Surrogate-model predictions

We ran surrogate HSE06 on a pair made of an interstitial Mn atom and a Ge-on-Zr substitution in baddeleyite (ZrO2) (remark: shallow levels aren't counted) and found that its transition level above valence band (+4/+3) is 1.2 eV. We ran surrogate HSE06 on a pair made of a Te-on-O substitution and an Al-on-Zn substitution in wurtzite ZnO [P63mc] and found that its binding energy (positive if they attract) (Fermi level at the conduction band's bottom) is -0.04 eV. We ran ML-HSE06 on a pair made of an Y-on-Zr substitution and a Re-on-Hf substitution in ordered Hf0.5Zr0.5O2 [Pc] (alloy in an ordered configuration) (remark: shallow levels aren't counted) and found that its transition level above valence band (+2/+1) is 2.47 eV. When C on N's site next to interstitial F in wurtzite GaN [P63mc] is calculated with ML-estimated HSE06 (remark: shallow levels aren't counted), the transition level above valence band (0/-1) is 1.82 eV.